Rough figures, taken from calculations and perturbed at random

| Crystal | Symmetry | System | Theory | Remark | Result |
|---|---|---|---|---|---|
| anatase TiO2 | - | Mg–Mg complex (Mg_Ti–Mg_Ti) | approximate HSE06 hybrid DFT | the host may rearrange around Mg_Ti–Mg_Ti(-1) | transition level (-/4-) above Ev 1.19 eV |
| monoclinic ZrO2 | - | Si–Mg complex (Si_Zr–Mg_Zr) | approximate HSE06 hybrid DFT | the host may rearrange around Mg_Zr–Si_Zr(0) | complex binding energy for Mg_Zr[0] + Si_Zr[0] → (Mg_Zr-Si_Zr)[0] (positive if bound) 0.94 eV |
| hexagonal BN | - | vacancy-assisted diffusion of substitutional C on N sites, q=0 | approximate r2SCAN meta-GGA | - | Em (3D) 5.68 eV |
| ZnTe | - | In_i migration, q=+3 | approximate r2SCAN meta-GGA | In r2SCAN a form with the displaced host atom further from the guest, or the host further rearranged, lies up to 0.9 eV below the lowest compact form | Em (3D) 0.72 eV |
| monoclinic HfO2 | P21/c | Ca on Hf's site next to interstitial F | approximate HSE06 hybrid DFT | Ca_Hf–F_i can rearrange into a lower defect; F_i can rearrange into a lower defect | complex binding energy for Ca_Hf[2-] + F_i[-] → (Ca_Hf-F_i)[3-] (positive if bound) 0.16 eV |
| zircon-type HfSiO4 | - | F_i migration, q=+1 | approximate r2SCAN meta-GGA | - | migration barrier Em in the [1 0 0] direction 1.53 eV |
| cubic BAs | - | vacancy on the As sublattice (V_As) | approximate HSE06 hybrid DFT | v_As(+1) can rearrange into a lower defect; v_As(0) can rearrange into a lower defect | donor level (+/0) above Ev 0.76 eV |
| InP | - | Se–Be complex (Se_P–Be_In) | approximate HSE06 hybrid DFT | - | complex binding energy for Fermi energy at mid-gap (positive if bound) 0.26 eV |
| 3C-SiC | F-43m, No. 216 | Al–Al complex (Al_Si–Al_Si) | approximate HSE06 hybrid DFT | - | complex binding energy for Al_Si[-] + Al_Si[-] → (Al_Si-Al_Si)[2-] (positive if bound) -0.26 eV |
| alpha-Al2O3 | - | Zr–Ti complex (Zr_Al–Ti_Al) | approximate HSE06 hybrid DFT | - | complex binding energy for Ti_Al[0] + Zr_Al[0] → (Ti_Al-Zr_Al)[0] (positive if bound) 1.21 eV |
| β-Si3N4 | - | Mg–Hf complex (Mg_Si–Hf_Si) | approximate HSE06 hybrid DFT | - | complex binding energy for neutral defects (positive if bound) 0.61 eV |
| bixbyite In2O3 | Ia-3, No. 206 | Hf–Al complex (Hf_In–Al_In) | approximate HSE06 hybrid DFT | - | complex binding energy for Fermi level at the host's own trapped hole's level (positive if bound) -0.11 eV |
| ordered zinc-blende Si0.5Ge0.5 | - | P_i migration, q=-1 | approximate r2SCAN meta-GGA | - | Em (3D) 0.64 eV |
| zircon-type ZrSiO4 | - | vacancy–vacancy complex (V_O–V_O) | approximate HSE06 hybrid DFT | - | complex binding energy for V_O[0] + V_O[0] → (V_O-V_O)[0] (positive if bound) 0.45 eV |
| GaN | - | Li–Cd complex (Li_Ga–Cd_Ga) | approximate HSE06 hybrid DFT | - | triple acceptor level (2-/3-) above Ev 1.68 eV |
| 2H-WSe2 | - | H–vacancy complex (H_i–V_Se) | approximate HSE06 hybrid DFT | - | complex binding energy for V_Se[-] + H_i[0] → (V_Se-H_i)[-] (positive if bound) 1.95 eV |
| Si | - | Al–Al complex (Al_Si–Al_Si) | approximate HSE06 hybrid DFT | - | complex binding energy for neutral defects (positive if bound) 0.44 eV |
| bixbyite Y2O3 | - | Ge–Ca complex (Ge_Y–Ca_Y) | approximate HSE06 hybrid DFT | - | complex binding energy for Ca_Y[-] + Ge_Y[+] → (Ca_Y-Ge_Y)[0] (positive if bound) 0.15 eV |
| Ge | - | Ga–Al complex (Ga_Ge–Al_Ge) | approximate HSE06 hybrid DFT | - | complex binding energy for Al_Ge[-] + Ga_Ge[-] → (Al_Ge-Ga_Ge)[2-] (positive if bound) -0.95 eV |
| α-quartz SiO2 | P3221 | S on O's site next to Sn on Si's site | approximate HSE06 hybrid DFT | - | complex binding energy for Fermi energy at mid-gap (positive if bound) 0.71 eV |
| AlAs | - | vacancy–Si complex (V_Al–Si_Al) | approximate HSE06 hybrid DFT | Si_Al–v_Al can rearrange into a lower defect; v_Al can rearrange into a lower defect | complex binding energy for neutral defects (positive if bound) 2.45 eV |
| Ru | - | vacancy-assisted diffusion of substitutional Zr on Ru sites | approximate r2SCAN meta-GGA | - | Em (3D) 2.41 eV |
| wurtzite ZnO | P63mc | Ag on Zn's site next to Na on Zn's site | approximate HSE06 hybrid DFT | a level of Na_Zn may be missing | complex binding energy for Ag_Zn[0] + Na_Zn[-] → (Ag_Zn-Na_Zn)[-] (positive if bound) 0.4 eV |
| beta-Ga2O3 | - | N–Al complex (N_O–Al_Ga) | approximate HSE06 hybrid DFT | - | complex binding energy for neutral defects (positive if bound) 0.17 eV |
| diamond (C) | - | O–Be complex (O_C–Be_C) | approximate HSE06 hybrid DFT | - | complex binding energy for neutral defects (positive if bound) 5.9 eV |
| rhombohedral LaAlO3 | R-3c | Hf on Al's site next to N on O's site | approximate HSE06 hybrid DFT | Hf_Al–N_O(+5) is lower with its parts further apart; Hf_Al–N_O(+5) may not be converged; Hf_Al–N_O(+4) has rearranged away from the named sites; Hf_Al–N_O(+4) may not be converged | transition level (5+/4+) below Ec 5.02 eV |
| wurtzite AlN | P63mc | Sc on Al's site next to interstitial N | approximate HSE06 hybrid DFT | - | acceptor level (0/-) below Ec 3.1 eV |
| CdTe | - | Cl–As complex (Cl_Te–As_Te) | approximate HSE06 hybrid DFT | - | complex binding energy for As_Te[-] + Cl_Te[+] → (As_Te-Cl_Te)[0] (positive if bound) 0.34 eV |
| InGaZnO4 | P2/m, No. 10 | vacancy–W complex (V_Ga–W_In), ordered alloy structure | approximate HSE06 hybrid DFT | W_In–v_Ga(0) can rearrange into a lower defect; W_In–v_Ga can rearrange into a lower defect; W_In(+3) may not be converged; the host may rearrange around v_Ga(0); v_Ga can rearrange into a lower defect | complex binding energy for Fermi energy at mid-gap (positive if bound) 2.38 eV |
| rutile SnO2 | - | Zn–Ta complex (Zn_Sn–Ta_Sn) | approximate HSE06 hybrid DFT | - | complex binding energy for neutral defects (positive if bound) 2.9 eV |
| tetragonal GeO2 | - | H–Si complex (H_i–Si_Ge) | approximate HSE06 hybrid DFT | - | complex binding energy for Si_Ge[0] + H_i[+] → (Si_Ge-H_i)[+] (positive if bound) 0.03 eV |